orthorhombic SrYAuS3(100) in Cmcm, #63 / an ML model of the study of adsorption in HSE06+D4 (starting from r2SCAN+rVV10's structures) / adsorption energy of oxygen from HSE06 with the D4 dispersion correction 1.35 eV
tetragonal ZnIn2Te4(100) in I-4, #82 / an ML model of the study of adsorption in HSE06+D4 (starting from r2SCAN+rVV10's structures) / adsorption energy of oxygen from HSE06 with the D4 dispersion correction 1.70 eV
monoclinic Sr2Bi2Se6(11-1) in P21/c, #14 / ML-r²SCAN / fluorine adsorption energy calculated with the r²SCAN functional -0.26 eV
cubic Fe3Ge(100) in Fm-3m, #225 / ML-RPBE / O adsorption energy (RPBE) -0.41 eV